# Machine-learning estimates for real and hypothetical materials

- Sc2GeS5 (P21/c): ML-DFT-HSE06 optical dielectric constant 6.40
- amorphous Sb50S31Te19: ML-r²SCAN+rVV10 (remark: a learned potential made the glass) E-modulus 22.1 GPa
- La3Y2Ge5 (P63mc): ML-DFT-r2SCAN predicted bandgap 0.00 eV
- SrBi2F11 (Ibam): ML-r²SCAN, from the Fermi surface average plasma frequency ωp 1.27 eV
- Ru2NbGe(100) surface (Fm-3m): ML-DFT-PBEsol work function 4.16 eV
- Y2Mg3ScCu3Se9 (P21/m): ML-r²SCAN+rVV10 (remark: without LO-TO splitting) top zone-centre optical mode 295 cm⁻¹
- Mn3Se2S (P63/mmc): ML-DFT-HSE06 predicted bandgap 2.13 eV
- bilayer Sn(OH)2: ML-r²SCAN+rVV10 (remark: this method failed a lab check) work of separation W_sep 0.504 J/m2
- Sc2ZrRh (P4/mmm), neutral vacant Rh site (VRh), Rh-rich: ML-DFT-r2SCAN formation energy 2.69 eV
- Pnma LaInO3(001) on Pna21 ZnSiN2(100): ML-r²SCAN+rVV10 with HSE06 band edges valence band offset (LaInO3 relative to ZnSiN2) -0.95 eV
- Ag3InNb2O8 (C2/m): ML-DFT-r2SCAN heat of formation -1.80 eV per atom
- NbAlTe (P4/nmm), neutral Nb vacancy, Nb-rich: ML-DFT-r2SCAN formation energy 2.62 eV
- Zr2Cu3Ga (R-3m): ML-DFT-r2SCAN plasma frequency 4.19 eV
- Li2NiCdSb2 (P312): ML-DFT-r2SCAN predicted bandgap 0.00 eV
- Sr4V2Ru2S9O3 (P21/c): ML-DFT-r2SCAN predicted bandgap 0.47 eV
- Cd(10-10)/ML ZrS3 contact: ML-r²SCAN+rVV10 unrelaxed work of separation W_sep 0.40 J/m2